ML estimates for possibly hypothetical materials (not calculations)

compound, functional, interface energy per unit area [J/m²]
HfRh contact to GaN (10-10), ML-DFT (r2SCAN), -0.08